# Machine-learning estimates for real and hypothetical materials (not simulated directly)

When Ti2Os (103) (I4/mmm, No. 139) is calculated with ML-DFT-r2SCAN, the work function Φ is 4.54 eV.